Machine-learning estimates, not calculations

{"compound": "monoclinic Ga2O3", "system": "Si on the O sublattice and substitutional Fe on the Ga site on neighbouring sites", "method": "ML-estimated HSE06", "fixed-charge binding energy for Fe_Ga(0) + Si_O(+3) → Fe_Ga–Si_O(+3) [eV]": 1.15}
{"compound": "baddeleyite-type HfO2", "system": "Hf monovacancy and In on the Hf sublattice on neighbouring sites", "method": "estimated HSE06", "binding energy when E_F lies at the host's own trapped hole's level [eV]": 0.46}
{"compound": "wurtzite ZnO", "system": "F_i-F_i pair", "method": "ML-HSE06", "remark": "shallow levels aren't counted", "0/-1 level relative to the VBM [eV]": 1.4}
{"compound": "diamond cubic Si", "space_group": "Fd-3m", "system": "Se on Si's site next to interstitial vanadium (V, which isn't a vacancy)", "method": "estimated HSE06", "remark": "shallow levels aren't counted", "transition level below conduction band (+2/+1) [eV]": 1.02}
{"compound": "InGaZnO4", "space_group": "P2/m", "system": "Si at a Ga site paired with Ti at a Ga site, an ordered alloy", "method": "surrogate HSE06", "pair binding energy for a Fermi level at the conduction band's bottom [eV]": -0.19}
{"compound": "quartz (SiO2)", "space_group": "P3221", "system": "substitutional Y on the Si site immediately neighbouring Cd at a site normally held by Si", "method": "estimated HSE06", "binding energy, neutral complex from neutral partners [eV]": 1.83}
{"compound": "ZrSiO4", "space_group": "I41/amd", "system": "substitutional Mg on the Zr sublattice beside K on the Si site", "method": "ML-predicted HSE06", "remark": "shallow levels aren't counted", "0/-1 level, VBM-referenced [eV]": 1.26}
{"compound": "α-Al2O3", "system": "As_Al-Ge_Al complex", "method": "ML-estimated HSE06", "remark": "shallow levels aren't counted", "-3/-5 thermodynamic level below the CBM [eV]": 0.05}